This document contains no calculations or measurements, only machine-learned estimates of what each named method would give. Some random noise has been added.

This section concerns a vacancy whose nearest neighbours include one P and three Si in Ge (Fd-3m), whose vacancy-dopant cluster binding energy (amount by which the neutral cluster lies below all its isolated neutral parts) in surrogate HSE06 is about 1.11 eV.
The entry for an overlayer of Li(110) on ζ-Fe2N-type Mo2C(111) with Cl at a coverage of 0.92 ML at the buried interface (remark: this method has passed no lab check, and failed one on pairs that react) records the surrogate r2SCAN+rVV10 relaxed separation work as 1.4 J/m².
In the surrogate r2SCAN description of the Ru(0001)/CaF2(111) (fluorite structure) interface after the addition of 1.0e15 S atoms per square centimetre (remark: not checked against measurements), the relaxed work of adhesion is about 0.0 J/m2.
For TiPt8 on Si(110) with Ta at an interstitial site at the interface (remark: an idealized interface), surrogate r2SCAN gives the best-site segregation energy (interface minus semiconductor interior) as about -1.5 eV.
Our surrogate HSE06 estimate of the neutral-pair binding energy (positive when the pair is more stable than its separate neutral parts) for substitutional Si on the S site in the first coordination shell of one Cd atom in place of a host W atom in monolayer WS2 is about 1.32 eV.
For the association energy (energy released on pairing, with all species neutral) of the nearest-neighbour pair of the H interstitial and one Ni atom in place of a host Si atom in SiGe (F-43m), surrogate HSE06 yields 1.7 eV.
Checked the surrogate r2SCAN segregation energy (minimum dopant energy over interface sites minus its energy within the semiconductor) for a single Au interstitial where Y3Si5 (AlB2 type with ordered vacancies) meets Ge(110) (remark: an idealized interface) and got -3.75 eV.
The interface segregation energy (referenced to the dopant inside the semiconductor, negative if the best interface site attracts it) obtained with surrogate r2SCAN for Ga occupying one Si site sitting between the BaGe6 film and the Si(001) surface (remark: an idealized interface) is -1.2 eV.
Applied to the nearest-neighbour pair of the S interstitial and the Co-on-Si substitution in 4H-SiC (remark: all defects neutral), surrogate HSE06 gives the defect-defect binding energy as 4.07 eV.
As for interstitial Au at the plane of contact between amorphous Al0.6Si0.4O1.7 and Si(001) (remark: an idealized interface; a learned potential made the glass), the interfacial dopant segregation energy with surrogate r2SCAN comes out at -0.87 eV.
Next is Fe on the Zn sublattice paired with the Na interstitial at nearest-neighbour distance in zinc-blende ZnTe (remark: all defects neutral), where surrogate HSE06 puts the pair binding energy at 1.08 eV.
In the surrogate HSE06 description of a single Cu interstitial paired with Hf substituting for La at nearest-neighbour distance in LaAlO3 (R-3c), the defect-pair binding energy (all species neutral, positive for attraction) is 2.0 eV.
Modelling BAs with one Ta atom in an interstitial position sitting right next to a single Hf interstitial with surrogate HSE06, one finds that the neutral-state binding energy is about 1.5 eV.
